We used a machine-learned model to estimate what the named method would give for every value below; these are not calculations or measurements. Some random noise has been added.

With the estimated HSE06 hybrid DFT functional, the binding energy (positive if they attract) (between neutral defects) for a defect pair of the N vacancy and Sc on the Si site in sinoite (N2OSi2) works out to about 3.2 eV.
Our estimated HSE06 hybrid DFT estimate of the pair binding energy (neutral charge states, negative if unbound) for phosphorus occupying one Se site directly beside an extra lithium atom on the monolayer in ML MoSe$_2$ is 1.8 eV.
The estimated r²SCAN+rVV10 functional places the work of separation (relaxed separated slabs minus the joined interface, per unit area, with the impurity on its preferred side) for Au(111) bonded to Pt-terminated delafossite-structured PtCoO$_2$(0001) with hydrogen impurities at 6.3e14 cm⁻² in between (remark: this method has passed no lab check, and failed one on pairs that react) at 1.9 J/m2.
The predicted relaxed film-substrate work of separation for the Al(111)-on-rutile-structured MgF$_2$(110) interface carrying chromium at a coverage of 1/2 ML (remark: this method failed a lab check: a work of adhesion's change between two substrates), using estimated r²SCAN+rVV10, is about 0.6 J/m2.
At the estimated r²SCAN+rVV10 level, the work of separation after relaxation for TiN(001) bonded to TaN(10-11) (ε-TaN type) with 0.33 ML of chlorine in between (remark: this method has passed no lab check, and failed one on pairs that react) is about 1.0 J/m2.
